Estimates from a network trained on simulations for real and hypothetical materials (not simulated directly)

compound, space group, method, remark, result
two-layer Nb3WSe8, -, ML-r2SCAN+rVV10, this method failed a lab check, work of separation 0.371 J m⁻²
amorphous Al0.71Ti0.2La0.09O1.6, -, ML-r2SCAN+rVV10, a learned potential made the glass, Young's modulus E 138 GPa
Bi4GeS7, P-3m1, ML-r2SCAN+rVV10, -, electron effective mass 0.28 m_0
amorphous Sb19As10Se71, -, ML-r2SCAN+rVV10, a learned potential made the glass, mass density ρm 4.80 g/cm3